Surrogate-model predictions

When orthorhombic RuSb2 (110) on a tetragonal HgCdTe2 (100) [zincblende (110)] substrate is calculated with ML-predicted r2SCAN+rVV10, the separation work is 0.5 J m⁻². We ran ML-predicted r2SCAN+rVV10 on C15 YRh2 (111) on a fcc Au (111) substrate and found that its separation work is 3.2 J m⁻². When hexagonal Ta4AlC3 (0001) on a fcc Pt (100) substrate is calculated with ML-predicted r2SCAN+rVV10, the separation work is 6.6 J m⁻². When P-3m1 Zr5Te6(10-11) on Pm-3m SrTl(110) is calculated with ML-predicted r2SCAN+rVV10, the separation work is 0.8 J m⁻². We ran ML-predicted r2SCAN+rVV10 on C15 YRh2 (100) on a defect chalcopyrite ZnAl2Te4 (100) substrate (remark: this method failed a lab check: work of separation) and found that its separation work is 2.1 J m⁻². We ran ML-predicted r2SCAN+rVV10 on monoclinic Pt3Si (110) on a tetragonal MnAl (001) substrate and found that its separation work is 4.2 J m⁻². When monoclinic Ga2Se3 (010) on a rhombohedral Ba2BiSbO6 (10-14) substrate is calculated with ML-predicted r2SCAN+rVV10, the separation work is 0.6 J m⁻². We ran ML-predicted r2SCAN+rVV10 on Fd-3m ZrMo2(100) on Fm-3m ThN(111) and found that its separation work is 3.2 J m⁻². We ran ML-predicted r2SCAN+rVV10 on orthorhombic VB (010) on a tetragonal BaTiO3 (210) substrate (remark: this method failed a lab check: work of separation) and found that its separation work is 2.7 J m⁻². When cubic Ir (100) on a cation-ordered rock-salt Li3NbO4 (100) substrate is calculated with ML-predicted r2SCAN+rVV10 (remark: this method failed a lab check: work of separation), the separation work is 1 J m⁻². When P4/mmm SrNb4O6(001) on P63/mcm Hf5Ge3(10-10) is calculated with ML-predicted r2SCAN+rVV10, the separation work is 2.2 J m⁻². We ran ML-predicted r2SCAN+rVV10 on cubic PtSn2 (111) on a tetragonal NbP (001) substrate and found that its separation work is 2.7 J m⁻².